ML-r2SCAN+rVV10 with HSE06 band edges gives α-In2Se3 monolayer (tetrahedral indium down) in contact with titanium carbide (100) (remark: this method failed a lab check) an electron injection barrier of 0.55 eV. ML-r2SCAN+rVV10 gives monoclinic barium triselenide (space group Pc) an effective mass of electrons of 0.56 mₑ. ML-r2SCAN meta-GGA gives a neutral Pd vacancy in YPt5Pd2 (space group I4/mmm) (Pd-rich) a defect formation enthalpy ΔHf of 0.84 eV. ML-r2SCAN meta-GGA gives monoclinic RhTiAl4 (space group P2/c) a ΔEf of -0.58 eV/atom.